- Zr5B3Al2(01-18) slab (R-3m): ML-r2SCAN E_vac − EF 3.5 eV